Estimates, from a fitted model

ML-estimated C_12 [GPa]
InO 100
SnTi₃ (space group P6₃/mmc, no. 194) 90
Mo₃Sb₆.₃Si₀.₇ 76
Ni₀.₉₂Mg₀.₀₈ 110
molybdenum monocarbide (MoC) (space group P-6m2, no. 187) 230
Pb₂MoLi₆ 22
strontium hexafluorophosphate (Sr(PF₆)₂) 10
Mn0.91Ni1.09Ga (space group P63/mmc) 110